Output of a DFT surrogate for possibly hypothetical materials (not calculations)

With ML-r2SCAN, we obtain for CaNi₇F₁₆ [Pbca] an elastic shear modulus of 41.3 GPa. Calculations on N on the O site in Sr₂₆MnO₂₇ [Fm3̄m] with ML-HSE06 (remark: further charges may be stable) yield an E(0/-1) - E_VBM of 2.14 eV. Calculations on ZnVMoO₄ [C2/c] with ML-r²SCAN+U and HSE06 yield a clamped-ion dielectric permittivity ε(∞) of 5.06. Calculations on SrGa₂GeYO₈ [P1̄] with ML-r2SCAN yield a bulk modulus B0 of 116 GPa.